ML-r²SCAN with HSE06 band edges predicts that the O(Na) defect in Rb2Na3InO4 [Pnnm] (remark: further charges may be stable) has a transition level below conduction band (0/-1) of 1.68 eV.

ML-DD-RSH-CAM gives the V(N) defect in Zn3SnPN5 [P21] (remark: further charges may be stable) a transition level below conduction band (0/-1) of 0.39 eV.

ML-HSE06 predicts that Nb on Sn's site in MgZnSn2As4 [I-4] (remark: further charges may be stable) has a transition level below conduction band (0/-1) of 0.07 eV.

ML-HSE06 gives the V(Be) defect in RbBeScS3 [Cmcm] (remark: further charges may be stable) a transition level below conduction band (0/-1) of 2.31 eV.

ML-DD-RSH-CAM predicts that the Fe(Si) defect in AgCuHgSiS4 [I-4] (remark: further charges may be stable) has a transition level below conduction band (0/-1) of 1.11 eV.

ML-HSE06 gives the O(I) defect in ErAs2O4I [P4/mmm] (remark: further charges may be stable; 4f levels left out) a transition level below conduction band (0/-1) of 1.30 eV.

ML-HSE06 predicts that Na on In's site in In4As3P [Pmm2] (remark: further charges may be stable) has a transition level below conduction band (0/-1) of 0.50 eV.

ML-r²SCAN+rVV10 with HSE06 band edges gives O on Nb's site in PtAlNbO6 [Pbcn] (remark: further charges may be stable) a transition level below conduction band (0/-1) of 1.62 eV.

ML-HSE06 predicts that the V(P) defect in MgCd2Sn3P6 [I-42d] (remark: further charges may be stable) has a transition level below conduction band (0/-1) of 0.53 eV.

ML-HSE06 predicts that the F(S) defect in AgCuCdSiS4 [I-4] (remark: further charges may be stable) has a transition level below conduction band (0/-1) of 0.17 eV.

ML-r²SCAN with HSE06 band edges gives the V(Cu) defect in CaCu2S2 [P-3m1] (remark: further charges may be stable) a transition level below conduction band (0/-1) of 2.37 eV.

ML-DD-RSH-CAM predicts that V on As's site in Na4Al4Ag2As5P [Cmc21] (remark: further charges may be stable) has a transition level below conduction band (0/-1) of 1.00 eV.

ML-r²SCAN with HSE06 band edges gives the V(Na) defect in NaGaS2 [Cc] (remark: further charges may be stable) a transition level below conduction band (0/-1) of 3.04 eV.

ML-r²SCAN with HSE06 band edges predicts that the As(i) defect in ZnGeAs2 [Pna21] (remark: further charges may be stable) has a transition level below conduction band (0/-1) of 0.32 eV.

ML-r²SCAN with HSE06 band edges predicts that the Al(Ge) defect in RuGe [P213] (remark: further charges may be stable) has a transition level below conduction band (0/-1) of 0.56 eV.

ML-r²SCAN with HSE06 band edges gives Li on Sr's site in Sr2Sn [Pnma] (remark: further charges may be stable) a transition level below conduction band (0/-1) of 0.56 eV.

ML-DD-RSH-CAM gives the Si(As) defect in CdSnAsP [I212121] (remark: further charges may be stable) a transition level below conduction band (0/-1) of 0.58 eV.

ML-HSE06 predicts that the Mo(Re) defect in LiBa2ReN4 [P21/m] (remark: further charges may be stable) has a transition level below conduction band (0/-1) of 1.89 eV.

ML-r²SCAN+rVV10 with HSE06 band edges predicts that the Ag(Cd) defect in CdGa4Sb4Se [R3m] (remark: further charges may be stable) has a transition level below conduction band (0/-1) of 0.80 eV.

ML-HSE06 gives Al on Si's site in SiSeS [P21/c] (remark: further charges may be stable) a transition level below conduction band (0/-1) of 2.84 eV.

ML-HSE06 predicts that interstitial H in YCuO2 [R-3m] (remark: further charges may be stable) has a transition level below conduction band (0/-1) of 1.72 eV.

ML-r²SCAN with HSE06 band edges predicts that Ag on Au's site in Ag2AuLuO4 [P-3m1] (remark: further charges may be stable) has a transition level below conduction band (0/-1) of 1.12 eV.

ML-HSE06 predicts that O on Sb's site in ErRhSb [F-43m] (remark: further charges may be stable; 4f levels left out) has a transition level below conduction band (0/-1) of 0.49 eV.

ML-r²SCAN with HSE06 band edges predicts that the Nb(Si) defect in ordered Mg0.5Hg0.5SiP2 [I-4] (remark: further charges may be stable) has a transition level below conduction band (0/-1) of 0.40 eV.

ML-DD-RSH-CAM gives the V(S) defect in S [P3121] (remark: further charges may be stable) a transition level below conduction band (0/-1) of 0.97 eV.

ML-DD-RSH-CAM gives N on O's site in BiSnSbO6 [P-31c] (remark: further charges may be stable) a transition level below conduction band (0/-1) of 2.51 eV.

ML-DD-RSH-CAM predicts that Se vacancy in SiAsSe [P-1] (remark: further charges may be stable) has a transition level below conduction band (0/-1) of 0.53 eV.

ML-r²SCAN with HSE06 band edges predicts that Ni on Sn's site in CdSnF6 [R-3] (remark: further charges may be stable) has a transition level below conduction band (0/-1) of 3.29 eV.

ML-HSE06 gives Nb on Ti's site in CaBi2TiO6 [R3] (remark: further charges may be stable) a transition level below conduction band (0/-1) of 0.69 eV.

ML-DD-RSH-CAM predicts that the V(S) defect in Sm3CuSiS7 [P63] (remark: further charges may be stable; 4f levels left out) has a transition level below conduction band (0/-1) of 0.37 eV.

ML-HSE06 predicts that the Gd(Ca) defect in CaGa2O4 [Pna21] (remark: further charges may be stable; 4f levels left out) has a transition level below conduction band (0/-1) of 0.06 eV.

ML-HSE06 gives the C(As) defect in MgSnAs2 [I-42d] (remark: further charges may be stable) a transition level below conduction band (0/-1) of 1.25 eV.